Machine-learning estimates, not calculations

monoclinic hafnium dioxide, Ba_{Hf}–La_{Hf} / ML-estimated HSE06 (remark: shallow levels aren't counted) / (+1/0) CTL above the VBM 0.48 eV
4H-carborundum (space group No. 186), vacancy-assisted diffusion of substitutional Sc on Si sites, 1- charge state / estimated HSE06 / migration barrier 4.82 eV
theta-aluminium oxide, Te_{O}–Mn_{i} / ML-estimated HSE06 / pairing energy (EF at the VBM, positive = bound) -2.34 eV
wurtzite aluminium nitride, Ge_{Al}–I_{N} / surrogate HSE06 (remark: shallow levels aren't counted) / (+3/+1) CTL above the VBM 3.03 eV
α-quartz silicon(IV) oxide (space group No. 154), Na_{Si}–Li_{i} / surrogate HSE06 / pairing energy ((Na_{Si}–Li_{i})^× formed from Na_{Si}′ + Li_{i}^•, positive = bound) 2.25 eV
baddeleyite (zirconium oxide), V_{O}–C_{i} / ML-HSE06 / pairing energy ((V_{O}–C_{i})′ formed from V_{O}^• + C_{i}′′, positive = bound) 2.29 eV
HfZrO4 (space group Pc), Fe on Zr's site next to interstitial Mn, an ordered alloy / ML-predicted HSE06 / pairing energy ((Fe_{Zr}–Mn_{i})^•••• formed from Fe_{Zr}^× + Mn_{i}^••••, positive = bound) 1.14 eV
bixbyite In2O3 (space group Ia-3), Y on In's site next to interstitial H / ML-estimated HSE06 / pairing energy (Fermi level at the host's own trapped hole's level, positive = bound) 0.1 eV
diamond-cubic carbon (space group No. 227), vacancy-assisted diffusion of substitutional Se on C sites, 2+ charge state / surrogate HSE06 / migration barrier 9.32 eV
diamond cubic elemental silicon (space group No. 227), Cr_{Si}–In_{Si} / surrogate HSE06 / pairing energy (neutral defects, positive = bound) 1.29 eV